Estimated by a model fitted to DFT

* C in Fd-3m, B on C's site next to interstitial Cu: estimated HSE06 hybrid DFT association energy (Fermi energy at the valence band edge, positive means attraction) 1.64 eV
* wurtzite ZnO in P6_3mc, nitrogen–scandium defect pair (N_O–Sc_Zn): ML-HSE06 hybrid DFT (remark: shallow levels aren't counted) trap depth Ec − Et (1+/0) 1.83 eV
* monoclinic HfO2 in P21/c, C on O's site next to W on Hf's site: estimated HSE06 hybrid DFT association energy ((C_O–W_Hf)^0 from C_O^1- + W_Hf^1+, positive means attraction) 2.81 eV
* B1 MgO, aluminum–nitrogen defect pair (Al_Mg–N_i): ML-predicted HSE06 hybrid DFT (remark: shallow levels aren't counted) trap level Et − Ev (1+/0) 2.56 eV
* SnO2 in P4_2/mnm, vanadium hopping between interstitial positions, rutile, q=+1: ML-estimated r2SCAN meta-GGA migration barrier 0.92 eV
* wurtzite BeO in P63mc, Ta on Be's site next to interstitial H: estimated HSE06 hybrid DFT association energy (neutral pair from neutral constituents, positive means attraction) 4.7 eV
* InGaZnO4 in P2/m, La on Ga's site next to a vacancy of O, an ordered alloy: ML-HSE06 hybrid DFT (remark: shallow levels aren't counted) trap level Et − Ev (2+/0) 2.65 eV
* diamond cubic Si in Fd-3m, arsenic–sodium defect pair (As_Si–Na_i): estimated HSE06 hybrid DFT (remark: shallow levels aren't counted) trap level Et − Ev (2+/0) 0.87 eV
* wurtzite GaN in P6_3mc, iron–molybdenum defect pair (Fe_Ga–Mo_Ga): ML-predicted HSE06 hybrid DFT association energy ((Fe_Ga–Mo_Ga)^0 from Fe_Ga^0 + Mo_Ga^0, positive means attraction) 0.48 eV
* Si2N2O in Cmc2_1, palladium hopping between interstitial positions, orthorhombic, q=+2: ML-predicted r2SCAN meta-GGA migration barrier 0.54 eV
* tungstenite (WS2) in P6_3/mmc, iron–cobalt defect pair (Fe_W–Co_i): ML-estimated HSE06 hybrid DFT association energy ((Fe_W–Co_i)^1+ from Fe_W^0 + Co_i^1+, positive means attraction) 0.15 eV
* zinc-blende GaP in F-43m, antimony–silicon defect pair (Sb_Ga–Si_Ga): ML-HSE06 hybrid DFT association energy (neutral pair from neutral constituents, positive means attraction) 0.19 eV
* GaSb in F-43m, diffusion of the Ca_Ga-v_Ga complex, zinc-blende, q=+2: ML-estimated r2SCAN meta-GGA migration barrier 1.8 eV
* InP in F-43m, S migration by the interstitial mechanism, zinc-blende, charge +2: ML-estimated r2SCAN meta-GGA migration barrier 1.21 eV
* beta-Ga2O3 in C2/m, barium–gallium defect pair (Ba_Ga–Ga_i): ML-predicted HSE06 hybrid DFT (remark: shallow levels aren't counted) trap level Et − Ev (2+/0) 4.04 eV
* h-BN in P63/mmc, Zn on B's site next to a vacancy of B: ML-estimated HSE06 hybrid DFT association energy ((Zn_B–v_B)^3- from Zn_B^1- + v_B^2-, positive means attraction) -0.24 eV